Formula & Symmetry & Method & Ionic permittivity \\
\hline
Cu1 In1 Mg2 Te4 & P-4m2 & ML-r2SCAN and r2SCAN+rVV10 & 2.20 \\
CoIn2S4 & I-4 & ML-r2SCAN and PBEsol+U & 3.23 \\
Bi1 O6 Ru1 Si1 & P312 & ML-r2SCAN and HSE06 & 23.9 \\
La4 O4 Te3 & Cm & ML-r²SCAN & 17.8 \\
Fe1 Mn1 Se2 & P-4m2 & ML-r2SCAN+U+rVV10 and HSE06 & 2.97 \\
O4 Se3 Y4 & Amm2 & ML-r²SCAN & 15.0 \\
Cr4 O12 Zr3 & P1 & ML-r²SCAN & 12.6 \\
CrB7Sb16 & P21/c & ML-r2SCAN and r2SCAN+rVV10 & 1.53 \\
Fe1 La1 Mn1 O8 Sr3 & Amm2 & ML-r2SCAN+U and HSE06 & 21.0 \\
Ac1 Cd1 O1 P1 & P4/nmm & ML-r²SCAN & 16.5 \\
ZrNBr & Pmmn & ML-r2SCAN and r2SCAN+rVV10 & 10.8 \\
BiAuO2 & Cmcm & ML-r²SCAN & 21.7 \\
BAlO3 & Pna21 & ML-r²SCAN & 5.1 \\
magnesium peroxide & I4/mmm & ML-r²SCAN & 4.29 \\
Be1 O4 Zn3 & P-43m & ML-r2SCAN+U and HSE06 & 4.7 \\
B12 C2 Mn1 & Imma & ML-r²SCAN & 2.67 \\
Ag1 F1 O1 Sr1 & Pnma & ML-r²SCAN & 6.2 \\
Ba2 Ni1 O3 & C2/c & ML-r²SCAN & 14.0 \\
Al6 Cd4 O12 Se1 & I-43m & ML-r²SCAN & 3.70 \\
Hg2 O4 Si1 & C2/c & ML-r²SCAN & 5.4 \\
Na1 Se3 & C2 & ML-r2SCAN and r2SCAN+rVV10 & 4.04 \\
Ag1 Al1 S4 Sn1 & Imma & ML-r²SCAN & 5.1 \\
Fe1 Mo2 O8 Tl1 & P-3 & ML-r2SCAN+U and HSE06 & 9.2 \\
Ag6 Nb1 S8 Ta1 & P-4m2 & ML-r²SCAN & 0.406 \\
strontium magnesium pyrophosphate & P21/c & ML-r²SCAN & 4.52 \\
barium platinate & Cmcm & ML-r²SCAN & 7.1 \\
Lu2Tl2Ge3O12 & P212121 & ML-r²SCAN & 9.3 \\
As3 Ga4 P1 & P-43m & ML-r2SCAN and r2SCAN+rVV10 & 1.86 \\
K1 Mg6 P3 Sb8 Zn2 & I-4m2 & ML-r2SCAN and r2SCAN+rVV10 & 4.41 \\
PbBi12O20 sillenite & - & ML-PBEsol+U & 41.4 \\
yttrium fluoride & Pmmn & ML-r²SCAN & 9.0 \\
F3 Fe1 O1 & P41 & ML-r2SCAN+U and HSE06 & 3.18 \\